Predictions of a model fitted to DFT for possibly hypothetical materials (not calculations).

ML-r2SCAN+rVV10 with HSE06 band edges run on Cs₃Ta₂AsS₁₁ [#14], Li-on-Cs substitution (remark: further charges may be stable) finished: E(0/−1) - E_VBM = 2.26 eV